# Surrogate-model predictions

formula & symmetry & case & theory & remark & transition level above valence band (0/-1) [eV] \\
\hline
TaTlS3 & Pnma & W_Ta & ML-r²SCAN with HSE06 band edges & further charges may be stable & 0.99 \\